Predictions of a model fitted to DFT

Ag12Cs14K7 (space group C2/m)
functional: ML-DFT-r2SCAN
plasma frequency ω_p: 1.46 eV

Al2Ir8Sc (space group P-1)
functional: ML-DFT-r2SCAN
plasma frequency ω_p: 2.75 eV

Rh3Sb2Te2 (space group P21/c)
functional: ML-DFT-r2SCAN
plasma frequency ω_p: 2.43 eV

Ba2Cu3Ga4Ge (space group P-4m2)
functional: ML-DFT-r2SCAN
plasma frequency ω_p: 4.13 eV

GaHfRu2 (space group Fm-3m)
functional: ML-DFT-r2SCAN
plasma frequency ω_p: 4.59 eV

Fe3PtSe8 (space group C2/m)
functional: ML-r2SCAN+rVV10
plasma frequency ω_p: 2.47 eV

BaAlSn3 (space group I4mm)
functional: ML-DFT-r2SCAN
plasma frequency ω_p: 5.67 eV

BaGe2RhRu (space group I-4m2)
functional: ML-DFT-r2SCAN
plasma frequency ω_p: 3.42 eV

Ga2IrLa (space group Cmcm)
functional: ML-DFT-r2SCAN
plasma frequency ω_p: 4.16 eV

AgPd2Pt (space group Cmmm)
functional: ML-DFT-r2SCAN
plasma frequency ω_p: 6.46 eV

Hf6NO12Ta3Y15 (space group C2/m)
functional: ML-r2SCAN, from the Fermi surface
average plasma frequency: 1.93 eV

Al2Fe5Ge2 (space group Cmce)
functional: ML-DFT-r2SCAN
plasma frequency ω_p: 2.85 eV

AsCo4RhSb6Sc5 (space group R3m)
functional: ML-DFT-r2SCAN
plasma frequency ω_p: 2.41 eV

Ba12Ga5La8Sn5 (space group P3m1)
functional: ML-DFT-r2SCAN
plasma frequency ω_p: 0.94 eV

YNi2Zn (space group I4/mmm)
functional: ML-DFT-r2SCAN
plasma frequency ω_p: 4.82 eV

Mg2PdCu2 (space group I4/mmm)
functional: ML-DFT-r2SCAN
Drude plasma frequency calculated with r2SCAN: 7.50 eV

AgAl12Y4 (space group Im-3m)
functional: ML-DFT-r2SCAN
plasma frequency ω_p: 3.55 eV

Cd5Mg5Ni18P14 (space group P222)
functional: ML-DFT-r2SCAN
plasma frequency ω_p: 2.35 eV

Au8Sb (space group I4/mmm)
functional: ML-DFT-r2SCAN
plasma frequency ω_p: 5.81 eV

BaNi2Sn (space group R-3m)
functional: ML-DFT-r2SCAN
plasma frequency ω_p: 4.65 eV

AlNi6Pd (space group P4/mmm)
functional: ML-DFT-r2SCAN
plasma frequency ω_p: 5.20 eV

Zr5PdAu2 (space group Pbam)
functional: ML-DFT-r2SCAN
plasma frequency ω_p: 2.70 eV

Sr3Cu4P4 (space group Cmce)
functional: ML-DFT-r2SCAN
plasma frequency ω_p: 2.31 eV

Al3Ni4Zn (space group P4/mmm)
functional: ML-DFT-r2SCAN
plasma frequency ω_p: 6.45 eV